Machine-learning estimates, not calculations

Diffusion of oxygen-site selenium via oxygen vacancies in α-quartz silica (q = 0) was studied in ML-HSE06 hybrid DFT, where its migration barrier equals 5.18 eV.
Diffusion of titanium-site calcium via titanium vacancies in anatase titanium dioxide (q = -6) was studied in ML-r2SCAN meta-GGA, where its migration barrier equals 2.16 eV.
Within surrogate r2SCAN meta-GGA, Seᵢ diffusion in gallium nitride (GaN) (q = 0) is found to have a migration barrier of 1.27 eV.
Clᵢ diffusion in silicon (Si) (q = -1) was studied in surrogate HSE06 hybrid DFT, where its migration barrier equals 1.17 eV.
Within estimated HSE06 hybrid DFT, Sb migration by the interstitial mechanism in GeO2 (space group P42/mnm) (rutile, charge +5) is found to have a migration barrier of 2.1 eV.
Wᵢ diffusion in θ-alumina (q = +6) was studied in ML-estimated HSE06 hybrid DFT, where its migration barrier equals 2.79 eV.
Diffusion of phosphorus-site arsenic via phosphorus vacancies in gallium phosphide (GaP) (q = +3) was studied in ML-r2SCAN meta-GGA, where its migration barrier equals 2.34 eV.
Within estimated r2SCAN meta-GGA, diffusion of oxygen-site iodine via oxygen vacancies in tetragonal zirconia (q = +3) is found to have a migration barrier of 2.21 eV.
Siᵢ diffusion in gallium antimonide (GaSb) (q = +2) was studied in ML-r2SCAN meta-GGA, where its migration barrier equals 0.87 eV.
Agᵢ diffusion in cuprite cuprous oxide (q = +2) was studied in ML-estimated HSE06 hybrid DFT, where its migration barrier equals 0.46 eV.
Within surrogate HSE06 hybrid DFT, Moᵢ diffusion in fluorite-type calcium fluoride (q = +3) is found to have a migration barrier of 2.65 eV.
Agᵢ diffusion in hexagonal lanthanum oxide (q = +2) was studied in ML-predicted HSE06 hybrid DFT, where its migration barrier equals 0.72 eV.
Scᵢ diffusion in rutile tin dioxide (q = +3) was studied in surrogate HSE06 hybrid DFT, where its migration barrier equals 0.51 eV.
Within ML-estimated r2SCAN meta-GGA, Pᵢ diffusion in ordered crystalline IGZO (q = -1) is found to have a migration barrier of 0.96 eV.
Within estimated r2SCAN meta-GGA, interstitial vanadium diffusion in aluminum arsenide (AlAs) (q = +2) is found to have a migration barrier of 1.66 eV.
La migration by the vacancy mechanism in MgO (space group Fm-3m) (rock-salt, on Mg's site, paired with a vacancy of Mg, charge -1) was studied in estimated HSE06 hybrid DFT, where its migration barrier equals 2.9 eV.
Hf migration by the interstitial mechanism in ZnSe (space group F-43m) (zinc-blende, charge +2) was studied in ML-HSE06 hybrid DFT, where its migration barrier equals 1.53 eV.
Interstitial vanadium diffusion in cadmium telluride (CdTe) (q = +2) was studied in ML-predicted HSE06 hybrid DFT, where its migration barrier equals 1.01 eV.
Within ML-r2SCAN meta-GGA, diffusion of copper-site bismuth via copper vacancies in copper (Cu) is found to have a migration barrier of 0.97 eV.
Within surrogate r2SCAN meta-GGA, Alᵢ diffusion in hexagonal boron nitride (q = -1) is found to have a migration barrier of 0.32 eV.
Within ML-predicted r2SCAN meta-GGA, Gaᵢ diffusion in zinc oxide (ZnO) (q = +1) is found to have a migration barrier of 0.85 eV.
Reᵢ diffusion in ordered ferroelectric HZO (q = +2) was studied in ML-r2SCAN meta-GGA, where its migration barrier equals 2.52 eV.
Vanadium migration by the interstitial mechanism in Si2N2O (space group Cmc21) (orthorhombic, charge 0) was studied in ML-estimated r2SCAN meta-GGA, where its migration barrier equals 0.65 eV.
Diffusion of nickel-site nitrogen via nickel vacancies in fluorite-type nickel disilicide was studied in surrogate r2SCAN meta-GGA, where its migration barrier equals 2.78 eV.